According to ML-r²SCAN, amorphous Fe–Co–B (54 at.% Fe, 23 at.% Co and 23 at.% B) (remark: a learned potential made the glass) has a formation energy of 0.0 eV/atom. At the ML-r²SCAN level, amorphous Si57Sc27Al16 oxide (remark: a learned potential made the glass) shows an estimated bandgap energy with band tails included of 4.3 eV. According to ML-r2SCAN+rVV10, the cadmium(0001)/calcium stannate (001) interface (remark: this method failed a lab check) has an interfacial work of separation of 0.8 J m-2. At the ML model of a dielectric-dependent hybrid + spin-orbit coupling level, the junction between β-(AlxGa1−x)2O3 (x = 0.375) and β-Al1.5In0.25Ga0.25O3, (−201) orientation, at the in-plane lattice constant of β-Al0.5Ga1.5O3 (remark: this method failed a lab check) shows a valence band offset (β-Al0.75Ga1.25O3 relative to β-Al1.5In0.25Ga0.25O3) of 0.0 eV. At the ML-r2SCAN+rVV10 level, P63mc AlN(0001)A on Pnnm NiP2(010), fit 2 (remark: this method failed a lab check) shows an interfacial work of separation of 2.6 J m-2. At the ML-r2SCAN+rVV10 level, a (201) slab of In12Ni3Bi2C7 in P2/m shows a WF of 4.2 eV. At the ML-GGA-PBEsol level, Zn6PdSb2 in P-62m shows an electrical resistivity at 300 K of 33 uOhm cm. At the ML-HSE level, As substituting for Ge (As_Ge) in Rb3AuGe4 in Pmmn (remark: further charges may be stable) shows a donor level (+/0) above E_v of 1.1 eV. At the ML-r2SCAN+rVV10 level, magnesium germanide (111) (Fm-3m) covered by sodium(111) (Im-3m) (remark: this method failed a lab check) shows an interfacial work of separation of 0.6 J m-2. According to ML-PBEsol+U, CaRu2O6 in P-31m has a high-frequency dielectric constant of 9. At the ML-r2SCAN+rVV10 level, hafnium oxide (010) (Pbca) covered by zirconium trisulfide (001) (P21/m) (remark: this method failed a lab check) shows an interfacial work of separation of 0.4 J m-2. According to ML-r2SCAN+rVV10 with HSE06 band edges, SrCaSi(001) (Pnma) on top of strontium metavanadate (101) (Pnma) has a valence band offset (SrCaSi relative to SrV2O6) of 3.6 eV.